Machine-learning estimates, not calculations

Crystal; System; Functional; Remark; Result
β-Ga2O3; interstitial Li paired with substitutional Mo on the Ga site at nearest-neighbour distance; estimated HSE06; shallow levels aren't counted; +2/+1 charge-state transition energy above the VBM 2.72 eV
In2O3; vacancy-assisted As on O sites (with V_O) with charge +1, bixbyite; surrogate r2SCAN; -; long-range migration barrier 2.33 eV
zinc-blende CdTe; Na substituting for Cd beside C in place of one Te atom; ML-predicted HSE06; -; defect-pair binding energy for C_Te(+2) + Na_Cd(-1) → C_Te–Na_Cd(+1) 1.2 eV
bulk 2H-MoS2; arsenic atom occupying a molybdenum site next to gallium substituting for sulfur; ML-HSE06; shallow levels aren't counted; transition level above valence band (+1/0) 0.02 eV